Estimates, from a fitted model

MgCuSiO₄ (space group Pnma, #62); ML-estimated linear thermal expansion coefficient; 7.0 10⁻⁶/K
Mg₂SrV₂O₈; ML-estimated linear thermal expansion coefficient; 15.8 10⁻⁶/K
Na₅Sb₃Au₂Cl₂₆; ML-estimated linear thermal expansion coefficient; 29.8 10⁻⁶/K
Zr2GeC; ML-estimated linear thermal expansion coefficient; 9.3 10⁻⁶/K
Sc₅Ce₃N₈; ML-estimated linear thermal expansion coefficient; 9.2 10⁻⁶/K